Estimates, from a fitted model

The tabulated ML-estimated band gap energy of NaTa3(TeO6)2 is 4.00 eV.